Estimated by a model fitted to DFT

Calculations on P on Al's site next to Ti on Al's site in wurtzite AlN with estimated HSE06 yield a binding energy for P_Al(0) + Ti_Al(-1) → P_Al–Ti_Al(-1) of 0.99 eV.

Calculations on the 1NN complex of Se at a site normally held by O with one B atom in place of a host Si atom in orthorhombic Si2N2O with ML-estimated HSE06 yield a stabilization energy of the pair in B_Si(0) + Se_O(+1) → B_Si–Se_O(+1) of 2.71 eV.